W-terminated WC (0001) with a Ta (110) overlayer
functional: ML-r²SCAN+rVV10
remark: this method failed a lab check
work of separation: 5.60 J/m²

LaPO4 (001) with a CuPd (110) overlayer
functional: ML-r²SCAN+rVV10
remark: this method failed a lab check
work of separation: 0.84 J/m²

TiB (101) with a Rh (001) overlayer
functional: ML-r²SCAN+rVV10
remark: this method failed a lab check
work of separation: 5.30 J/m²

ZrO2-terminated BaZrO3 (001) with a Fe (110) overlayer
functional: ML-r²SCAN+rVV10
remark: this method failed a lab check
work of separation: 1.54 J/m²